Machine-learning estimates, not calculations

crystal, method, remark, work of separation W_sep [J m⁻²]
Pm-3n Nb3Pt(100) on P2/c Lu2WO6(101), ML-estimated r2SCAN+rVV10, this method failed a lab check: work of separation, 2.6
ThP(100)/CoGa₃(001), ML-estimated r2SCAN+rVV10, -, 2.1
ZnGa₂S₄(100)/ZrS₃(001), ML-estimated r2SCAN+rVV10, -, 0.2
V(110)/GeO₂(100) (rutile structure) interface, ML-estimated r2SCAN+rVV10, this method failed a lab check: a work of adhesion's change between two substrates, 5
ThOTe(001)/RbLaSe₂(101̄4), ML-estimated r2SCAN+rVV10, -, 0.3
ZrRu(100)/trigonal La₂O₃(0001), ML-estimated r2SCAN+rVV10, this method failed a lab check: work of separation, 2
Pnma LaYO3(110) on Pnnm FeAs2(010), ML-estimated r2SCAN+rVV10, -, 0.9
CoSi₂(110)/NbPd₃(112), ML-estimated r2SCAN+rVV10, -, 4
Pt₂Si(112)/AlInN₂(100) [wurtzite (11-20)], ML-estimated r2SCAN+rVV10, this method failed a lab check: work of separation, 2.3
I4/mmm Pa(110) on R-3m B6As(01-12), ML-estimated r2SCAN+rVV10, this method failed a lab check: work of separation, 3.7
Fd-3m PrPt2(100) on I41/a CaWO4(001), ML-estimated r2SCAN+rVV10, this method failed a lab check: work of separation, 1.4
Ti₆Ge₅(010)/LiTaO₃(112̄0), ML-estimated r2SCAN+rVV10, this method failed a lab check: work of separation, 1.7
R-3m CuCrO2(1-102) on F-43m AlSb(110), ML-estimated r2SCAN+rVV10, -, 1.2
YbSi₂(101̄1)/Cr(100), ML-estimated r2SCAN+rVV10, -, 2.5
MnIr(112)/Bi₄Se₃(0001), ML-estimated r2SCAN+rVV10, -, 1.8
P42/mmc PtS(001) on Pnnm PtO2(010), ML-estimated r2SCAN+rVV10, -, 1.3
CuAl₂(101)/FeRh(100), ML-estimated r2SCAN+rVV10, -, 3.4
Ta₂GaC(0001)/ZrB₁₂(111), ML-estimated r2SCAN+rVV10, -, 7.9
ScPt₃(100)/Mo₂B(001), ML-estimated r2SCAN+rVV10, -, 5.6
P63/mmc RhTe(10-10) on F-43m AlAs(110), ML-estimated r2SCAN+rVV10, this method failed a lab check: work of separation, 1.1
NdSe(100)/BaSb₂O₆(112̄0), ML-estimated r2SCAN+rVV10, this method failed a lab check: work of separation, 2.5
ScNiSb(110)/TiO₂(101) [P4₂/mnm], ML-estimated r2SCAN+rVV10, -, 1.6
TiAl₃(112)/TiSi(110), ML-estimated r2SCAN+rVV10, -, 2.7
Sb₂Te₂Se(0001)/Sb₂Te₃(0001), ML-estimated r2SCAN+rVV10, -, 0.3
I4/mmm Ba2ZrO4(110) on P2/c YTaO4(001), ML-estimated r2SCAN+rVV10, -, 1.6
PbSe(110)/Cs₂GeF₆(111), ML-estimated r2SCAN+rVV10, -, 0.2
Fm-3m HfN(100) on P63/mmc Ti2GaC(0001), ML-estimated r2SCAN+rVV10, -, 2.7
Pm-3m CoGa(110) on Fm-3m Rb2O(110), ML-estimated r2SCAN+rVV10, this method failed a lab check: work of separation, 1
Cu₃TaS₄(100)/Cu₃VS₄(100), ML-estimated r2SCAN+rVV10, -, 1.3
Be(0001)/HfO₂(210) (polar orthorhombic hafnia structure) interface, ML-estimated r2SCAN+rVV10, this method failed a lab check: a work of adhesion's change between two substrates, 1.2
Ni₃S₂(011̄2)/cubic CsPbBr₃(100), ML-estimated r2SCAN+rVV10, this method failed a lab check: work of separation, 0.8
P-62m TaN(10-10) on P42/mnm CoGa3(111), ML-estimated r2SCAN+rVV10, -, 2.9